{"formula": "BaAg2SnS4", "sg": "#23", "xc": "ML-r2SCAN and r2SCAN+rVV10", "optical dielectric constant": 6.1}